Estimates for ideal, clean interfaces

Within ML-r²SCAN+rVV10, PtSb(10-11) [P6_3/mmc] on a V3Sb(110) [Pm-3n] substrate is found to have a work of separation per unit area of 4.42 J/m².
Cmcm HfSi2(021) on I222 Ag2BaSnSe4(010) was studied in ML-r²SCAN+rVV10 (remark: this method failed a lab check: work of separation), where its work of separation per unit area equals 1.11 J/m².
Cmcm Fe3Al2Si4(010) on I4/mmm ZrAl3(101) was studied in ML-r²SCAN+rVV10, where its work of separation per unit area equals 3.08 J/m².
Mo5Si3(100) [I4/mcm] on a Cu(100) [Fm-3m] substrate was studied in ML-r²SCAN+rVV10, where its work of separation per unit area equals 3.77 J/m².
Within ML-r²SCAN+rVV10, Hf3Al3C5(0001) [P6_3/mmc] on a Tl(10-11) [P6_3/mmc] substrate is found to have a work of separation per unit area of 1.63 J/m².
Within ML-r²SCAN+rVV10, OsSb2(010) [Pnnm] on a CuSbS2(001) [Pnma] substrate is found to have a work of separation per unit area of 0.84 J/m².
Within ML-r²SCAN+rVV10, NbAu2(11-20) [P6/mmm] on a Cs2S3(010) [Cmc2_1] substrate (remark: this method failed a lab check: work of separation) is found to have a work of separation per unit area of 0.54 J/m².
Ti2AlC(0001) [P6_3/mmc] on a PrCd(111) [Pm-3m] substrate was studied in ML-r²SCAN+rVV10, where its work of separation per unit area equals 2.69 J/m².
Within ML-r²SCAN+rVV10, Pnma NiSi(011) on Pm-3m FeNi3(100) is found to have a work of separation per unit area of 3.87 J/m².
Within ML-r²SCAN+rVV10, ZrB12(111) [Fm-3m] on an IrO2(101) [P4_2/mnm] substrate is found to have a work of separation per unit area of 4.61 J/m².
ZrO2(100) [P4_2/nmc] on a GaF3(11-20) [R-3c] substrate was studied in ML-r²SCAN+rVV10, where its work of separation per unit area equals 0.85 J/m².
Within ML-r²SCAN+rVV10, XeF2(101) [I4/mmm] on a CaS(100) [Fm-3m] substrate is found to have a work of separation per unit area of 0.59 J/m².
Within ML-r²SCAN+rVV10, MoP(0001) [P-6m2] on an Y2C3(100) [I-43d] substrate is found to have a work of separation per unit area of 3.15 J/m².
Within ML-r²SCAN+rVV10, Ti3O(0001) [P-31c] on a Ga(001) [Cmce] substrate is found to have a work of separation per unit area of 3.47 J/m².
P63/mmc Nb2GaC(0001) on C2/c LaNbO4(110) was studied in ML-r²SCAN+rVV10 (remark: this method failed a lab check: work of separation), where its work of separation per unit area equals 1.43 J/m².
AgMg(110) on CaO(110) (rock salt structure) was studied in ML-r²SCAN+rVV10 (remark: this method failed a lab check: a work of adhesion's change between two substrates), where its interface separation energy equals 1.46 J/m².
Nb3Pt(110) [Pm-3n] on a Mo3Ge(110) [Pm-3n] substrate was studied in ML-r²SCAN+rVV10, where its work of separation per unit area equals 6.3 J/m².
Within ML-r²SCAN+rVV10, Ni(100) [Fm-3m] on a LaRh(010) [Cmcm] substrate is found to have a work of separation per unit area of 2.85 J/m².
P4/mmm FePt(001) on P63/mcm Hf5Si3(0001) was studied in ML-r²SCAN+rVV10, where its work of separation per unit area equals 4.45 J/m².
SrS(100) [Fm-3m] on a SrSe(100) [Fm-3m] substrate was studied in ML-r²SCAN+rVV10, where its work of separation per unit area equals 1.1 J/m².
Au(001) on TiN(110) (rock salt structure) was studied in ML-r²SCAN+rVV10 (remark: this method has passed no lab check, and failed one on pairs that react), where its interface separation energy equals 2.32 J/m².
Within ML-r²SCAN+rVV10, NbIr(101) [P4/mmm] on an AgAlTe2(110) [I-42d] substrate (remark: this method failed a lab check: work of separation) is found to have a work of separation per unit area of 1.8 J/m².
Nb2AlC(0001) [P6_3/mmc] on a ZnGeP2(101) [I-42d] substrate was studied in ML-r²SCAN+rVV10 (remark: this method failed a lab check: work of separation), where its work of separation per unit area equals 3.25 J/m².
FeCo(110) [Pm-3m] on a BiO2(100) [C2/c] substrate was studied in ML-r²SCAN+rVV10 (remark: this method failed a lab check: work of separation), where its work of separation per unit area equals 1.44 J/m².
Ba2TiO4(001) [P2_1/c] on a Mg3Nb6O11(10-10) [P-3m1] substrate was studied in ML-r²SCAN+rVV10, where its work of separation per unit area equals 1.68 J/m².
Ta2B(101) [I4/mcm] on a CaH2(011) [Pnma] substrate was studied in ML-r²SCAN+rVV10 (remark: this method failed a lab check: work of separation), where its work of separation per unit area equals 2.22 J/m².
LiTl(110) [Pm-3m] on a LaYO3(001) [Pnma] substrate was studied in ML-r²SCAN+rVV10 (remark: this method failed a lab check: work of separation), where its work of separation per unit area equals 1.21 J/m².
Within ML-r²SCAN+rVV10, YAg(100) [Pm-3m] on a Hf2Si(101) [I4/mcm] substrate is found to have a work of separation per unit area of 2.81 J/m².
Ta2Se(001) [P4/nmm] on a MoSi2(110) [I4/mmm] substrate was studied in ML-r²SCAN+rVV10, where its work of separation per unit area equals 0.84 J/m².
Cu2GeTe3(010) [Imm2] on a Ga(111) [Cmce] substrate was studied in ML-r²SCAN+rVV10, where its work of separation per unit area equals 0.86 J/m².
La2BiO2(101) [I4/mmm] on a WSi2(001) [I4/mmm] substrate was studied in ML-r²SCAN+rVV10, where its work of separation per unit area equals 1.66 J/m².
Within ML-r²SCAN+rVV10, Rh2S3(100) [Pbcn] on a ThOS(001) [P4/nmm] substrate is found to have a work of separation per unit area of 0.62 J/m².